# Predictions of a model fitted to DFT for known or invented materials (not calculations)

Q: What does ML-HSE06 give for the Fe_Al defect in kappa-Al2O3 (remark: further charges may be stable)?
A: The (0/-1) level relative to the valence band maximum is 3.85 eV.

Q: What does ML-PBE0 give for Mg on Y's site in Y2O3 (Ia-3) (remark: further charges may be stable)?
A: The (0/-1) level relative to the valence band maximum is 1.47 eV.

Task: estimate the ML-HSE06 result for the N_Th defect in rhombohedral Th2ScN3Se (R3m, rhombohedral) (remark: further charges may be stable).
Answer: (0/-1) level relative to the valence band maximum 0.98 eV

Q: What does ML-DD-RSH-CAM give for the V_F defect in monoclinic Y2K5Si4O13F (P21/m, monoclinic) (remark: further charges may be stable)?
A: The (0/-1) level relative to the valence band maximum is 7.47 eV.

Q: What does ML-HSE06 give for the La_Li defect in triclinic GaLiGe2N4 (P1, triclinic) (remark: further charges may be stable)?
A: The (0/-1) level relative to the valence band maximum is 3.83 eV.

Q: What does ML-r2SCAN+rVV10 with HSE06 band edges give for Co on Y's site in YSc2In3Se6 (C2/m) (remark: further charges may be stable)?
A: The (0/-1) level relative to the valence band maximum is 0.04 eV.

Q: What does ML-r2SCAN with HSE06 band edges give for the V_N defect in rhombohedral SrGe2O2N2 (R3c, rhombohedral) (remark: further charges may be stable)?
A: The (0/-1) level relative to the valence band maximum is 2.91 eV.

Task: estimate the ML-r2SCAN+rVV10 with HSE06 band edges result for the Li_Mg defect in cubic magnesium zinc selenide Mg3ZnSe4 (P-43m, cubic) (remark: further charges may be stable).
Answer: (0/-1) level relative to the valence band maximum 0.95 eV

Task: estimate the ML-r2SCAN with HSE06 band edges result for the As_Si defect in cubic SiAs (Fd-3m, cubic) (remark: further charges may be stable).
Answer: (0/-1) level relative to the valence band maximum 1.23 eV

Task: estimate the ML-r2SCAN with HSE06 band edges result for Li on Zn's site in Ba10ZnNiO12 (P-1) (remark: further charges may be stable).
Answer: (0/-1) level relative to the valence band maximum 0.82 eV

Q: What does ML-DD-RSH-CAM give for the Se_As defect in tetragonal zinc arsenide ZnAs2 (P43212, tetragonal) (remark: further charges may be stable)?
A: The (0/-1) level relative to the valence band maximum is 1.49 eV.

Q: What does ML-DD-RSH-CAM give for the Ge_P defect in monoclinic Na3BP2 (P21/c, monoclinic) (remark: further charges may be stable)?
A: The (0/-1) level relative to the valence band maximum is 1.65 eV.